Estimates, from a fitted model

Columns: ML-estimated ionization potential [electron-volts]; ML-estimated band gap [eV]; ML-estimated linear thermal expansion coefficient [10⁻⁶/K]
Ca0.96Sm0.04TiO3 | 7.07 3.3 12.7
Sr2MgAs2 [Cmc21] | 3.77 1.6 14.3
ZnCdGe3S8 | 7.10 3.0 8.9
AgVCl6 | 7.79 1.5 28.3
HfTaGe3N7 | 6.72 2.7 4.2
Ag4Sb5S10 | 5.55 1.8 17.3
Sn3W2S10 | 5.51 1.2 13.3
ZrS1.47Se0.53 | 6.69 1.5 12.8